# ML estimates for real and hypothetical materials (not calculations)

Crystal; Functional; Remark; Work of separation [J/m²]
TaC(110) with a Rh(001) overlayer; ML-r2SCAN+rVV10; this method failed a lab check; 5.26
Pnnm CuSe2(010)/Fm-3m Cu(100) interface, fit 3; ML-r2SCAN+rVV10; this method failed a lab check; 1.82